# Approximate values from a learned model for known or invented materials (not first-principles results)

[ML-r2SCAN+rVV10] SrBaSn₂P₂ (P4mm): DOS(EF) = 0.286 per eV per atom
[ML-r²SCAN] Mg₂Au₆N (Pc): DOS(EF) = 0.232 per eV per atom
[ML-r²SCAN] Y₃Mg₃RhCuAu (P6̄): DOS(EF) = 0.81 per eV per atom
[ML-r²SCAN] Pt₂HfGa (Fm3̄m): DOS(EF) = 0.465 per eV per atom